# Surrogate-model predictions

With ML-r2SCAN meta-GGA, we obtain for crystalline TaWN2 on amorphous HfO2 (remark: a learned potential made the glass; this method failed a lab check) an EWF of 4.6 eV.

With ML-r²SCAN+rVV10, we obtain for Al2Ga2P3Sb (I-42d, tetragonal) an orientation-averaged linear expansion coefficient α(300 K) of 5 ×10⁻⁶ K⁻¹.

Calculations on amorphous Ge17Sb5Te68Se10 with an ML model of a learned potential yield a density (d) of 5.3 g/cm³.

Calculations on glassy tungsten-antimony-tellurium-selenium (33 at.% W, 24 at.% Sb, 5 at.% Te and 38 at.% Se) with ML-r²SCAN+rVV10 (remark: a learned potential made the glass) yield a mass per unit volume of 8.4 g/cm³.